ML-r²SCAN+rVV10 with HSE06 band edges predicts that P63cm YInO3(10-10) on Pca21 PtGeSe(010) has a barrier height for holes going from the film to the substrate of -1.44 eV.